Machine-learning estimates, not calculations

P63/mmc Ru(10-10) on Pm-3m KMgF3(100) was studied in ML-predicted r2SCAN+rVV10 (remark: this method failed a lab check: work of separation), where its interface separation energy equals 0.84 J/m2.
Fm-3m Al(110) on R-3c Ni3C(11-23) was studied in ML-predicted r2SCAN+rVV10, where its interface separation energy equals 3.55 J/m2.
Within ML-predicted r2SCAN+rVV10, a film of cubic lithium antimonide (111) on tetragonal cadmium diarsenide (100) is found to have an interface separation energy of 1 J/m2.
Fd-3m LuIr2(110) on F-43m InAs(110) was studied in ML-predicted r2SCAN+rVV10 (remark: this method failed a lab check: work of separation), where its interface separation energy equals 2.49 J/m2.